Estimates, from a fitted model

Columns: ML-estimated lattice thermal conductivity [W/(m K)]; ML-estimated bulk modulus K [GPa]
Zn3.0175Cr0.94Fe4Sb9.0525 (space group Im-3, No. 204): 2.1 86
Sr2CdSb2: 0.9 37.4
Mg0.2Bi0.8Zn2: 1.3 50
NiCoAs6 (space group Im-3, No. 204): 7.1 116
Eu2HfTe2S2 (space group I4/mmm, No. 139): 1.5 50
Sc5Ga6 (space group Cmmm): 6.1 85
PtFeAs: 3.0 160
In5Sb3Te3: 1.9 35.2
Ca0.13Sr0.87Pd3P: 1.7 107
NiFePt6: 3.5 251
K2PS2: 0.9 18.4
CsCoP0.7As0.3 (space group P4/nmm, No. 129): 2.7 23.7
SnSbTe3: 0.57 34.8